# ML estimates for materials that may not exist (not simulated directly)

Calculations on Ir (111) deposited on corundum-type Ga2O3 (01−12) with ML-r2SCAN+rVV10 with HSE06 band edges yield a ΦBn of 1.70 eV.
With ML-r2SCAN+rVV10 with HSE06 band edges, we obtain for Tl (0001) deposited on LaAlO3 (10−14) a ΦBn of 1.26 eV.
With ML-r2SCAN+rVV10 with HSE06 band edges, we obtain for CuPd (110) deposited on Ta3N5 (011) a ΦBn of 0.33 eV.
With ML-r2SCAN+rVV10 with HSE06 band edges, we obtain for Ni (111) deposited on LaGaO3 (010) a ΦBn of 2.88 eV.